All results below come from a machine-learned surrogate that estimates what the named method would give; none is a calculation or measurement. Some random noise has been added.

Entry for the Te-Pd pair (Te(Si)–Pd(i)) in diamond cubic silicon (Fd-3m): surrogate HSE06 hybrid DFT pairing energy for neutral defects (energy released on pairing) = 0.45 eV.
The surrogate HSE06 hybrid DFT number for the binding energy (positive if they attract) (between neutral defects) of a Cr substitutional neighboring an interstitial Nb atom in silicon-I is 2.53 eV.
Surrogate HSE06 hybrid DFT predicts the binding energy (positive if they attract) (between neutral defects) for a selenium–sulfur defect pair (Se$_{\mathrm{O}}$–S$_{\mathrm{O}}$) in monoclinic indium gallium zinc oxide (P2/m, ordered mixed crystal) to be about -0.6 eV.
Question: For a single Mo interstitial in the interfacial region of Ca5Ge3/Ge(100) (remark: an idealized interface), what is the segregation energy in surrogate r2SCAN meta-GGA? Answer: -1.23 eV.
Surrogate HSE06 hybrid DFT association energy for neutral defects (positive = bound) for a complex of the boron interstitial and the boron interstitial in germanium: 2.88 eV.
The surrogate HSE06 hybrid DFT prediction for the binding energy of the complex for neutral pair from neutral constituents (positive if bound) of F on Ge's site next to W on Ge's site in diamond-cubic Ge (Fd-3m) is 2.1 eV.
For the association energy (neutral defects, > 0 is attractive) for a C–Ge defect pair (CO–GeZr) in ordered Hf0.5Zr0.5O2 (Pc, an ordered alloy), the surrogate HSE06 hybrid DFT value is 1.6 eV.
The pair binding energy (neutral pair from neutral constituents, positive means attraction) that surrogate HSE06 hybrid DFT assigns to a molybdenum–hafnium defect pair (Mo_i–Hf_Al) in alpha-alumina is 1.4 eV.
The predicted relaxed work of separation (cost per unit area of detaching the film, with the impurity on the more favourable face) for the Pb(001)/RhSi(110) boundary decorated with H at an areal density of 12.4 nm^-2 (remark: not checked against measurements), using surrogate r2SCAN meta-GGA, is about 0.15 J/m^2.
